## Ti2Se3S [R-3m], (10-11) surface
ML-r2SCAN results
E_surf: 0.39 J/m²

## Be2FeTe2O7 [C2/m]
ML-r2SCAN results
predicted band-gap energy: 0.77 eV

## (001) CuAl4As3TeSe surface [Imm2, #44]
ML-r2SCAN results
E_surf: 0.43 J/m²

## melt-quenched amorphous Se-Ga-Te-Nb (28 at.% Ga, 26 at.% Te and 8 at.% Nb, balance Se)
ML-r2SCAN with HSE06's shift results
remark: a learned potential made the glass; this method failed a lab check
predicted optical band gap (Tauc): 1.11 eV

## RuNiSiP [Pmc21]
ML-r2SCAN results
modulus of rigidity (G): 102 GPa

## WRh3/c-BN(001) Schottky junction
ML-r2SCAN with HSE06 band edges results
remark: this method failed a lab check
n-SBH: 3.43 eV

## BaZnOTe [P63mc], (10-10) surface
ML-r2SCAN+U+rVV10 results
E_surf: 0.52 J/m²

## PrMoO4 [C2/c, #15]
ML-r2SCAN+U and HSE06 results
ε(0): 20.7

## Mn2BeWO6 [R-3, #148]
ML-HSE06 results
clamped-ion dielectric permittivity ε(∞): 5.06

## MnNbVSe4 [Cm]
ML-r2SCAN results
average linear thermal expansion coefficient at 300 K: 12.8 ppm/°C

## Al3Sc(111) on HfSiO4(101) (zircon structure)
ML-r2SCAN+rVV10 results
remark: this method failed a lab check
interfacial work of separation: 1.30 J/m²

## ML PtS2 in contact with Co(10-10)
ML-r2SCAN+rVV10 results
ideal work of separation (unrelaxed): 2.06 J/m²

## NdNbO4(010)/cubic TaN(100) interface, fit 2
ML-r2SCAN+rVV10 results
remark: this method failed a lab check
interfacial work of separation: 1.56 J/m²

## Ag4Os4O13 [P2/c], (110) surface
ML-r2SCAN results
E_surf: 0.85 J/m²

## CaRh3Ba6 [P-31m, #162], neutral Vac_Ca defect, μ_Ca at the Ca-rich limit
ML-r2SCAN results
E_form: 1.05 eV

## crystalline HfWC2 on amorphous HfSiO4
ML-r2SCAN results
remark: a learned potential made the glass
work of separation W_sep without relaxation: 1.34 J/m²

## ScVO4(101)/ScAgO2(10-10) [P63/mmc]
ML-r2SCAN+rVV10 with HSE06 band edges results
hole barrier from ScVO4 into ScAgO2: -1.55 eV

## Cs2Cu2SnO4 [C2/c, #15]
ML-r2SCAN results
electron effective mass: 0.72 mₑ

## (101) V8Ru4Pd3 surface [I4/mmm, #139]
ML-r2SCAN results
workfunction: 4.18 eV

## Cd2ZnO3 [Imm2, #44], Gd_Cd defect
ML-HSE06 results
remark: further charges may be stable; 4f levels left out
trap level Et − Ev (+/0): 1.19 eV

## (10-11) Mg3Th6N8 surface [P-31m, #162]
ML-r2SCAN results
workfunction: 2.64 eV

## A15 W, dilute solid solution of rhodium
ML-r2SCAN results
E_sol relative to the pure solute element: -0.01 eV

## ML antimonene in contact with HfTe2
ML-r2SCAN+rVV10 with HSE06 band edges results
remark: this method failed a lab check
n-SBH: 1.39 eV

## ML WSi2N4 in contact with ZrSiS
ML-r2SCAN+rVV10 results
ideal work of separation (unrelaxed): 0.32 J/m²

## LaMoO3 [Pnma, #62]
ML-HSE06 results
ΔEf: -2.77 eV per atom

## RuWB2 [Amm2]
ML-r2SCAN results
bulk modulus B0: 334 GPa

## Mg3AuGa [C2/m, #12]
ML-r2SCAN results
ΔEf: -0.31 eV per atom

## P4/mmm FePt(001) on P4/nmm Ba2OTe(001)
ML-r2SCAN+rVV10 results
remark: this method failed a lab check
interfacial work of separation: 0.99 J/m²

## Hg3ZnS4 [P-43m, #215], Mn_Zn defect
ML-r2SCAN+rVV10 with HSE06 band edges results
remark: further charges may be stable
trap level Et − Ev (+/0): 0.29 eV

## DyPt2Ir [Pnma, #62], neutral Vac_Dy defect, μ_Dy at the Dy-rich limit
ML-r2SCAN results
E_form: 5.30 eV

## Ba8Hf3Pu5O24 [R-3m, #166]
ML-HSEsol results
predicted band-gap energy: 2.97 eV

## Ga(010) in contact with WC-terminated W2C(110)
ML-r2SCAN+rVV10 results
remark: this method failed a lab check
interfacial work of separation: 3.03 J/m²